Approximate values from a learned model for real and hypothetical materials

formula & symmetry & theory & optical birefringence \\
\hline
orthorhombic TlBaBr$_{5}$ & Pnma & ML-r2SCAN, of the electrons alone, at long wavelengths & 0.117 \\
SnGe2Se3S3 & R3 & ML-HSE & 0.078 \\